Cs₂CdTe₂SeS in Cc, temperature: 300 K by ML-r2SCAN+rVV10 → lattice thermal conductivity without isotope scattering 0.38 W/mK
Sr₂Bi₂Te₅ in P3̄m1, temperature: 300 K by ML-r2SCAN+rVV10 → lattice thermal conductivity without isotope scattering 1.72 W/mK
Sr2Ag2ZrS5 in C2/m, at 300 K by ML-r2SCAN+rVV10 → lattice thermal conductivity without isotope scattering 0.87 W/mK
K3Cu3Th2S7 in Cmcm by ML-DFT-r2SCAN → isotropic average of the lattice thermal conductivity tensor at room temperature without isotopic disorder (phonon Boltzmann equation, r2SCAN meta-GGA) 1.31 W/mK
LiVO₂F₂ in P2/c, temperature: 300 by ML-DFT-r2SCAN → isotropic average of the lattice thermal conductivity tensor at room temperature without isotopic disorder (phonon Boltzmann equation, r2SCAN meta-GGA) 2.71 W/mK
Sr₉MoRh₆W₂O₂₇ in P6₃/mmc, temperature: 300 K by ML-DFT-r2SCAN → lattice thermal conductivity without isotope scattering 2.19 W/mK
Be₂FeCr₃S₈ in R3̄m, temperature: 300 K by ML-DFT-r2SCAN → lattice thermal conductivity without isotope scattering 11.9 W/mK
TePtSeO₈ in C2/m, temperature: 300 K by ML-r2SCAN+rVV10 → lattice thermal conductivity without isotope scattering 20.6 W/mK